Estimates for ideal, clean interfaces

We ran ML-predicted r2SCAN+rVV10 on Fm-3m Th(100) on P4/mmm MnPt(101) and found that its work of separation is 3.14 J/m².
We ran ML-predicted r2SCAN+rVV10 on Im-3m Na(100) on Pm-3m TmAu(110) and found that its work of separation is 0.93 J/m².
We ran ML-predicted r2SCAN+rVV10 on a TiH₂(101)/BiOBr(001) junction (remark: this method failed a lab check: work of separation) and found that its work of separation is 0.35 J/m².
When Fm-3m Co2FeAl(111) on Pnma PtSi(100) is calculated with ML-predicted r2SCAN+rVV10, the work of separation is 4.47 J/m².
We ran ML-predicted r2SCAN+rVV10 on I4/mmm Ba2HfS4(001) on Fm-3m K2PtCl6(111) and found that its work of separation is 0.38 J/m².
When Pb(001) on Ta-ended Ta2AlC(0001) (211 MAX structure) is calculated with ML-predicted r2SCAN+rVV10 (remark: this method has passed no lab check, and failed one on pairs that react), the work of separation is 2.55 J/m².
We ran ML-predicted r2SCAN+rVV10 on Ti(0001) on TiO2(101) (anatase structure) (remark: this method failed a lab check: a work of adhesion's change between two substrates) and found that its work of separation is 3.26 J/m².
We ran ML-predicted r2SCAN+rVV10 on a VNi₃(101)/Ge(111) junction (remark: this method failed a lab check: work of separation) and found that its work of separation is 3.62 J/m².
We ran ML-predicted r2SCAN+rVV10 on a PtGe₂(010)/LaSeF(101̄2) junction (remark: this method failed a lab check: work of separation) and found that its work of separation is 0.94 J/m².
We ran ML-predicted r2SCAN+rVV10 on a ZrSi₂(021)/rock-salt NbN(100) junction and found that its work of separation is 1.89 J/m².
We ran ML-predicted r2SCAN+rVV10 on Al3Sc(111) on TaC(001) (rock salt structure) (remark: this method has passed no lab check, and failed one on pairs that react) and found that its work of separation is 1.94 J/m².
We ran ML-predicted r2SCAN+rVV10 on a RuAl(100)/monoclinic MoO₂(010) junction and found that its work of separation is 2.66 J/m².